Machine-learning estimates for materials that may not exist (not first-principles results)

V3TaAl2 (P4/mmm); ML-r²SCAN; density of states at the Fermi energy 0.535 per eV per atom
trigonal Y₂Zr₄Sc₃N₃ (No. 164); ML-r²SCAN; density of states at the Fermi energy 0.585 per eV per atom
monoclinic La₆PtSe₃S₂ (No. 12); ML-r2SCAN+rVV10; density of states at the Fermi energy 0.510 per eV per atom
tetragonal Pd₃Si (No. 139); ML-r²SCAN; density of states at the Fermi energy 0.291 per eV per atom
orthorhombic Sr₂YCuSi₃Au (No. 69); ML-r²SCAN; density of states at the Fermi energy 0.333 per eV per atom
orthorhombic SrPd₆Zn₄ (No. 29); ML-r²SCAN; density of states at the Fermi energy 0.300 per eV per atom
La3Th3Ti2C2 (P3m1); ML-r²SCAN; density of states at the Fermi energy 0.92 per eV per atom
Ti4MgGa5 (R3m); ML-r²SCAN; density of states at the Fermi energy 0.521 per eV per atom
tetragonal W₆PtAl (No. 123); ML-r²SCAN; density of states at the Fermi energy 0.528 per eV per atom
trigonal LaMgZn₂Au₂ (No. 164); ML-r²SCAN; density of states at the Fermi energy 0.545 per eV per atom
orthorhombic CaAg₂Bi₂ (No. 63); ML-r²SCAN; density of states at the Fermi energy 0.379 per eV per atom
orthorhombic Al₁₂CrGa₃ (No. 41); ML-r²SCAN; density of states at the Fermi energy 0.322 per eV per atom
monoclinic Sr₂MgPt₂Cu₃ (No. 6); ML-r²SCAN; density of states at the Fermi energy 0.352 per eV per atom
ThGe (Fm-3m); ML-r²SCAN; density of states at the Fermi energy 0.197 per eV per atom
tetragonal ZrSc₇Al₁₄In₇ (No. 123); ML-r²SCAN; density of states at the Fermi energy 0.381 per eV per atom
cubic Ta₉Al₃Cu₂Ir₂ (No. 200); ML-r²SCAN; density of states at the Fermi energy 0.654 per eV per atom
trigonal Ra₃CaZn₂O₉ (No. 164); ML-r²SCAN; density of states at the Fermi energy 0.470 per eV per atom
Sc2NiGe8 (P4/mmm); ML-r²SCAN; density of states at the Fermi energy 0.409 per eV per atom
tetragonal MgNi₅Be₄ (No. 123); ML-r²SCAN; density of states at the Fermi energy 0.257 per eV per atom
Mn3Nb4CrRh20W12 (P4/mmm); ML-r²SCAN; density of states at the Fermi energy 0.543 per eV per atom
orthorhombic Ca₂Cu₃In (No. 69); ML-r²SCAN; density of states at the Fermi energy 0.542 per eV per atom
LaMn2Co2Si5Pb (P1); ML-r²SCAN; density of states at the Fermi energy 0.336 per eV per atom
hexagonal Sr₅Mg₁₉Ge₁₂ (No. 189); ML-r²SCAN; density of states at the Fermi energy 0.0527 per eV per atom
orthorhombic Zr₁₄Sc₃Pd₃ (No. 59); ML-r²SCAN; density of states at the Fermi energy 0.99 per eV per atom
Co9Ge4B2 (I-42m); ML-r²SCAN; density of states at the Fermi energy 0.389 per eV per atom
hexagonal Sr₂Y₁₂Si₇ (No. 174); ML-r²SCAN; density of states at the Fermi energy 0.468 per eV per atom
tetragonal Sr₂Ga₃Sn₃ (No. 125); ML-r2SCAN+rVV10; density of states at the Fermi energy 0.361 per eV per atom
tetragonal Sr₃FeTi₂O₉ (No. 123); ML-r²SCAN; density of states at the Fermi energy 0.0607 per eV per atom
tetragonal Pd₅Cu₂Au (No. 139); ML-r²SCAN; density of states at the Fermi energy 0.81 per eV per atom
orthorhombic Zr₂V₂Zn₄RuRh (No. 25); ML-r²SCAN; density of states at the Fermi energy 0.553 per eV per atom
Ba2Mg3Co (Fmmm); ML-r²SCAN; density of states at the Fermi energy 0.701 per eV per atom
tetragonal Zr₂Pd₂Al (No. 127); ML-r²SCAN; density of states at the Fermi energy 0.585 per eV per atom